Estimates, from a fitted model

For each compound: ML-estimated band gap [electronvolts]; ML-estimated atomic volume [Å³/atom]
EuCdSnSe4 (Ama2, No. 40) is 2.0 29
Hg3WS4I is 2.1 27
MoS0.04Se1.96 is 1.5 20
Ta3KSe2O12 is 4.0 14.9
In0.65Al0.4As0.6P0.35 is 1.6 25
WTe1.92Se0.08 is 0.27 25
EuIr4In1.8Au0.2Ge4 is 0.33 18.7
GdLiSe2 is 2.7 24
KLaZnS3 is 3.4 26
Sr2Sc0.85Mn0.15FeO5 is 2.1 13.6
K2CuC2Se0.02O5.98 is 3.0 14.1
RbMn2BBr2O3 is 4.7 22
CsMg0.17W1.83O6 is 3.4 15.6
Ge0.15Si0.85C is 2.8 10.6
Y3FeHgS7 is 1.3 21
K0.95Cs0.05F is 10.4 19.7
CsHg4Ga5Te12 is 1.3 33
V0.0009Cd0.7Se1.2991 is 1.5 25
Rb2In3AgSe6 is 1.7 31
CaBa0.2Mg0.8ZnN2 is 2.4 14.1
CsLuZnTe3 is 1.8 35
ErTi6H5O8 is 0.53 9.4
Fe0.9In0.1I2 is 3.7 34
Sn2MoS6 is 1.1 21
Cs2GeS3 is 3.3 34
NbAg0.92Cs0.08Se2O7 is 3.1 14.4
BaZr0.74Fe0.26O3 is 2.7 14.3
Ge0.79Sn0.21Te is 0.54 28
AgHoSiS4 (P2_1/c, No. 14) is 3.0 21
AgAlSiS4 is 3.6 21
Ba9KO26SbW5 is 3.6 15.2
Ni0.94Zn0.06O is 3.9 9.2